Estimates for ideal, clean interfaces

According to ML-r2SCAN+rVV10, the Zr5Te4(110)/Ti6Ge5(010) interface has a work of separation of 1.37 J/m².